formula & space group & theory & shear modulus [GPa] \\
\hline
Sr$_2$Y$_6$Si$_9$Ge$_2$ & P-31m, No. 162 & ML-r2SCAN & 53 \\